Surrogate-model predictions for known or invented materials:

Task: estimate the ML-r2SCAN result for In$_2$Sn$_7$Sb$_9$Pd$_{15}$ in P$\bar{3}$1m, #162.
Answer: bulk modulus B 103 GPa

Q: What does ML-r2SCAN+rVV10 give for AlCd$_2$LiS$_4$ in Imm2, #44?
A: The bulk modulus B is 54 GPa.